Estimates, from a fitted model

Columns: ML-estimated energy gap [eV]; ML-estimated Young modulus [GPa]; ML-estimated highest zone-center phonon frequency [cm-1]; ML-estimated coefficient of linear thermal expansion [10⁻⁶ K⁻¹]
Ca₀.₈Ba₀.₂I₂: 5.51 20 178 29.2
Rb₄IrO₄: 1.07 37 650 24.7
EuAg₂SnSe₄: 1.53 39 228 13.4
Ba₃La₄Cd₃Ge₇Se₂₆: 1.95 50 303 11.7
Ga₁.₉Al₀.₁GePbSe₆: 1.98 44 346 10.1
Ba₂NaMn₂Sb₃: 0.47 47 221 18.1
Y₀.₈Sc₀.₂Se₂: 0.83 80 250 14.6
V2Ba4Te6O21 (Fdd2): 2.91 59 872 14.8
Na3MgF5: 10.46 74 483 25.4
Tl₀.₈₆Al₀.₉Ge₀.₁₄Se₂: 2.07 31 442 13.0
Li₀.₉₂Ag₀.₀₈Br: 5.71 33 206 46.2
K₂Zn₃Ge₂S₈: 3.23 41 442 16.3
Rb₃Ru₂Cl₉: 1.66 20 347 32.4
H₀.₁O₅RbTiV₀.₉: 2.50 110 1133 10.6
InClO: 4.07 56 600 15.7
CsAg₂TeO₆: 1.65 58 735 16.8
Na2CdGeS4: 2.93 33 418 15.7
K₂Si₂Pt: 0.77 48 630 24.3
Si₀.₈₅Ga₀.₁₅C: 2.81 410 908 3.0
Cs₂BiTlI₁.₅Br₄.₅: 2.05 18 163 29.7
Cs₂AgBi₀.₄₈Sb₀.₅₂Br₆: 2.14 23 189 25.8
RbSiPO₄: 7.13 64 1168 19.5
Cs1.92K0.08TiBr6: 1.74 17 265 37.7
Li₂NiSn₃Se₈: 0.90 45 306 15.8